According to ML-r2SCAN, MAX-phase V2GeC has a luminous transmittance of a 10 nm thick film of 27.0 %.

According to ML-r2SCAN, tetragonal W4AgAl3ScMgCa2 [P-4m2, #115] has a luminous transmittance of a 10 nm thick film of 21.9 %.

According to ML-r2SCAN, monoclinic SnLa6Ge2S3 [C2/m, #12] has a luminous transmittance of a 10 nm thick film of 46.6 %.

According to ML-r2SCAN+rVV10, monoclinic In4Sr3Se6N7 [C2/m, #12] has a luminous transmittance of a 10 nm thick film of 78.7 %.

According to ML-r2SCAN, hexagonal Sr5NiAg2GeBi6 [P-6m2, #187] has a luminous transmittance of a 10 nm thick film of 33.2 %.

According to ML-r2SCAN, orthorhombic PtCo2Sc [Pmmn, #59] has a luminous transmittance of a 10 nm thick film of 17.3 %.

At the ML-r2SCAN level, orthorhombic In3PtSc2YGe2 [Amm2, #38] shows a luminous transmittance of a 10 nm thick film of 19.6 %.

At the ML-r2SCAN level, La2In3CuZn4 [P-4m2] shows a luminous transmittance of a 10 nm thick film of 23.9 %.

At the ML-r2SCAN level, Ni8GaGe2 [Immm] shows a luminous transmittance of a 10 nm thick film of 29.6 %.

At the ML-r2SCAN level, monoclinic SiPt2In2 [P2_1/m, #11] shows a luminous transmittance of a 10 nm thick film of 24.0 %.

According to ML-r2SCAN+rVV10, monoclinic Cu2RbCs2Br6 [C2/m, #12] has a luminous transmittance of a 10 nm thick film of 97 %.

At the ML-r2SCAN level, TaTi6Nb2B18 [P6/mmm] shows a luminous transmittance of a 10 nm thick film of 25.8 %.

At the ML-r2SCAN level, trigonal InNbTaN [P-3m1, #164] shows a luminous transmittance of a 10 nm thick film of 21.7 %.

According to ML-r2SCAN, trigonal ordered SrNi2Ge0.5Si0.5 [P-3m1, #164] has a luminous transmittance of a 10 nm thick film of 39.9 %.

At the ML-r2SCAN level, monoclinic InZn2Cu [P2_1/m, #11] shows a luminous transmittance of a 10 nm thick film of 12.2 %.

At the ML-r2SCAN level, orthorhombic AuSrGe [Pnma, #62] shows a luminous transmittance of a 10 nm thick film of 28.6 %.